Compound & Symmetry & Case & Theory & Remark & Result \\
\hline
trigonal Ba₂CaAl₂Cu₄Ge₆(112̄0) surface & P3m1 & - & ML-DFT-r2SCAN & - & fluorine adsorption energy calculated with the r²SCAN functional -2.16 eV \\
LiTa₃O₈(110) on silver aluminum telluride (103) & - & - & ML-r²SCAN+rVV10 & this method failed a lab check & work of separation 0.74 J m⁻² \\
SiO₂/HfO₂ (amorphous, oxide dipole layer with Y/Mg = 75/25) & - & - & ML-DFT-r2SCAN & a learned potential made the glass; this method failed a lab check; the HfO2 is largely crystalline & Vt shift -0.390 V \\
tetragonal Li₂SrMnO₄(101) surface & I4̄m2 & - & ML-r²SCAN+rVV10 & - & E_surf 1.10 J m⁻² \\
two-layer FeTe slab & - & - & ML-r²SCAN+rVV10 & this method failed a lab check & work of separation 0.324 J m⁻² \\
tetragonal SrPbS₄ & P4/nbm & - & ML-HSEsol & - & εs 17.1 \\
amorphous aluminum silicon lanthanum oxide (Si/(Al+Si+La) = 0.24, La/(Al+Si+La) = 0.08) & - & - & ML-r²SCAN+rVV10 & a learned potential made the glass & elastic modulus (E) 116 GPa \\
Ti13Ni3Ir3 & Pmmm & Ti and Ni on each other's sites, charge: 0 & ML-DFT-r2SCAN & - & formation energy of a close antisite pair 0.87 eV \\
P63/mmc Tl(0001) on C2/c Ba2ZnO3(001) & - & - & ML-r²SCAN+rVV10 with HSE06 band edges & this method failed a lab check & electron Schottky barrier 1.56 eV \\
amorphous SiO2/HfO2 with an oxide layer of 50% Ba and 50% Bi & - & - & ML-DFT-r2SCAN & a learned potential made the glass; this method failed a lab check; the HfO2 is largely crystalline & Vt shift -1.160 V \\
R-3m Sr2NBr(10-14) on R-3m SrCl2(0001) & - & - & ML-r²SCAN+rVV10 & this method failed a lab check & work of separation 0.24 J m⁻² \\
a-MgSiAlTiON (22.3 at.% Mg, 12.5 at.% Si, 7.1 at.% Al, 2.7 at.% Ti, 39.9 at.% O and 15.5 at.% N) & - & - & ML-DFT-r2SCAN & a learned potential made the glass & formation energy E_f -2.40 eV per atom \\
a-S-Ge (34 at.% Ge, balance S) & - & - & an ML model of a learned potential & - & ρ 2.51 g/cm^3 \\
orthorhombic MgCd₂SnAsP₃ & P2₁2₁2₁ & - & ML-DFT-r2SCAN & - & effective mass (holes) 0.64 m_0 \\
interface between nickel(111) and Sn-terminated 211 MAX-structured zirconium tin carbide (0001) & - & - & ML-r²SCAN+rVV10 & this method failed a lab check & work of separation 3.30 J m⁻² \\
orthorhombic LaAlS₃ & Pna2₁ & - & ML-DFT-r2SCAN & - & estimated energy gap 2.88 eV \\
Zr5AlZn4Fe2 & Amm2 & - & ML-DFT-r2SCAN & - & plasma frequency 1.99 eV \\
TaNbAl2 & Fm-3m & (331) surface & ML-DFT-PBEsol & - & E_surf 1.83 J m⁻² \\
a-ZrO₂ with a PdPt metal gate & - & - & ML-DFT-r2SCAN & a learned potential made the glass & unrelaxed interfacial separation energy per unit area 1.34 J m⁻² \\
diiron boride/zinc oxide (0001̄) interface & - & - & ML-r²SCAN with HSE06 band edges & this method failed a lab check & electron Schottky barrier -0.22 eV \\
CaPrTe2 & P4/nmm & - & ML-DFT-r2SCAN & - & compression modulus 49.1 GPa \\
Y7Ir16VO48 & P-31m & - & ML-DFT-r2SCAN & - & compression modulus 158 GPa \\
trigonal K₄TiGeF₁₂ & P3̄m1 & - & ML-GW (G₀W₀@r²SCAN) & - & estimated energy gap 9.69 eV \\
orthorhombic B₂SbO₃ & Cmcm & - & ML-DFT-r2SCAN & - & ΔEf -1.95 eV per atom \\